Machine-learning estimates for possibly hypothetical materials

## orthorhombic Sc3KFr2Cl6F6 (space group C2221, #20), (0 1 0) facet, from the bulk band edges
ML-r2SCAN meta-GGA results
VBM depth below vacuum: 6.67 eV

## trigonal Re2HgO8 (space group P-3, #147), (10-10) facet, from the bulk band edges
ML-r2SCAN meta-GGA results
VBM depth below vacuum: 8.92 eV

## triclinic Li6Ge3RhO11 (space group P-1, #2), (0 1 0) facet, from the bulk band edges
ML-r2SCAN meta-GGA results
VBM depth below vacuum: 5.33 eV

## Zn4In2AsPTe4 (space group Pmm2), (001) surface, from the bulk band edges
ML-HSE06 hybrid DFT results
VBM depth below vacuum: 5.12 eV

## monoclinic In2Pb3S6 (space group C2/m, #12), (1 0 -1) facet, from the bulk band edges
ML-r²SCAN+rVV10 results
VBM depth below vacuum: 5.00 eV

## CuZn2(PO4)2 (space group P-1), (001) surface, from the bulk band edges
ML-r2SCAN meta-GGA results
VBM depth below vacuum: 7.29 eV

## orthorhombic ZrAgGdS4 (space group Imma, #74), (0 1 1) facet, from the bulk band edges
ML-HSE06 hybrid DFT results
VBM depth below vacuum: 4.81 eV

## BaCo2Si2O7 (space group C2/c), (201) surface, from the bulk band edges
ML-HSE06 hybrid DFT results
VBM depth below vacuum: 6.36 eV

## triclinic SnP2O7 (space group P-1, #2), (2 1 2) facet, from the bulk band edges
ML-HSE06 hybrid DFT results
VBM depth below vacuum: 10.16 eV

## monoclinic Cs6Li3Si2AgAs6 (space group C2/m, #12), (1 1 0) facet, from the bulk band edges
ML-r²SCAN+rVV10 results
VBM depth below vacuum: 2.20 eV

## triclinic C23H40N2O5 (space group P1, #1), (0 0 1) facet, from the bulk band edges
ML-HSE06 hybrid DFT results
VBM depth below vacuum: 5.49 eV

## orthorhombic Li5NCl2 (space group Immm, #71), (1 0 0) facet, from the bulk band edges
ML-r2SCAN meta-GGA results
VBM depth below vacuum: 4.06 eV

## triclinic Ge3Se7 (space group P-1, #2), (1 0 0) facet, from the bulk band edges
ML-HSE06 hybrid DFT results
VBM depth below vacuum: 6.15 eV

## monoclinic Os2As2TeSe (space group P21, #4), (1 0 2) facet, from the bulk band edges
ML-HSE06 hybrid DFT results
VBM depth below vacuum: 5.36 eV

## orthorhombic CrGaSrO4 (space group Imma, #74), (1 0 5) facet, from the bulk band edges
ML-r²SCAN+U results
VBM depth below vacuum: 4.65 eV

## triclinic AuPO4 (space group P-1, #2), (1 0 1) facet, from the bulk band edges
ML-HSE06 hybrid DFT results
VBM depth below vacuum: 8.92 eV

## monoclinic IrP5 (space group P21/m, #11), (2 0 -1) facet, from the bulk band edges
ML-r2SCAN meta-GGA results
VBM depth below vacuum: 5.32 eV

## Ra2PtH6 (space group Cmce), (100) surface, from the bulk band edges
ML-HSE06 hybrid DFT results
VBM depth below vacuum: 5.20 eV

## Al3TiO6 (space group P2/c), (110) surface, from the bulk band edges
ML-HSE06 hybrid DFT results
VBM depth below vacuum: 4.80 eV

## tetragonal InAgBa2O4 (space group P4/mmm, #123), (1 1 3) facet, from the bulk band edges
ML-r2SCAN meta-GGA results
VBM depth below vacuum: 3.59 eV

## orthorhombic Cs3CdNO3I4 (space group Pnma, #62), (1 0 1) facet, from the bulk band edges
ML-r2SCAN meta-GGA results
VBM depth below vacuum: 5.81 eV

## monoclinic TiCu2S3 (space group C2/m, #12), (2 0 -1) facet, from the bulk band edges
ML-HSE06 hybrid DFT results
VBM depth below vacuum: 5.80 eV

## orthorhombic Ni2BaS3 (space group Cmcm, #63), (1 5 0) facet, from the bulk band edges
ML-r2SCAN meta-GGA results
VBM depth below vacuum: 4.64 eV

## orthorhombic FeSe (space group Pnma, #62), (0 0 1) facet, from the bulk band edges
ML-r²SCAN+rVV10 results
VBM depth below vacuum: 5.03 eV

## cubic MgS (space group F-43m, #216), (1 1 0) facet, from the bulk band edges
ML-r²SCAN+rVV10 results
VBM depth below vacuum: 6.82 eV

## orthorhombic WNa4Se4S (space group Pnma, #62), (0 1 1) facet, from the bulk band edges
ML-HSE06 hybrid DFT results
VBM depth below vacuum: 5.13 eV

## Ni(NO3)2 (space group Pa-3), (100) surface, from the bulk band edges
ML-r2SCAN meta-GGA results
VBM depth below vacuum: 8.36 eV

## cubic Sr3Se2O (space group Pm-3m, #221), (2 1 1) facet, from the bulk band edges
ML-r²SCAN+rVV10 results
VBM depth below vacuum: 3.83 eV

## monoclinic NiSnO2F2 (space group C2/c, #15), (0 0 1) facet, from the bulk band edges
ML-HSE06 hybrid DFT results
VBM depth below vacuum: 8.93 eV

## Tb2Y2Ga2O9 (space group P21/m), (102) surface, from the bulk band edges
ML-r2SCAN meta-GGA results
remark: 4f levels left out
VBM depth below vacuum: 6.52 eV

## orthorhombic ordered AgTe0.5Se1.5 (space group Cmc21, #36), (1 0 0) facet, from the bulk band edges
ML-r²SCAN+rVV10 results
VBM depth below vacuum: 5.42 eV

## tetragonal SnMgAs2 (space group I-42d, #122), (1 1 0) facet, from the bulk band edges
ML-r²SCAN+rVV10 results
VBM depth below vacuum: 5.35 eV